formula & functional & valence band lineup (film measured from the substrate) [eV] \\
\hline
I4/mmm BaO2(001) on I-42d CuGaS2(110) & ML-r²SCAN+rVV10 with HSE06 band edges & -1.00 \\